Surrogate-model predictions

According to estimated HSE06, a single B atom replacing Hf paired with a single Sr atom replacing Hf at nearest-neighbour distance in monoclinic HfO2 has a binding energy associated with B_Hf(-1) + Sr_Hf(0) → B_Hf–Sr_Hf(-1) of 2.15 eV.
According to ML-predicted HSE06, Hf on the Si site next to Se substituting for O in α-quartz SiO2 (remark: shallow levels aren't counted) has a transition level above valence band (+3/+2) of 0.46 eV.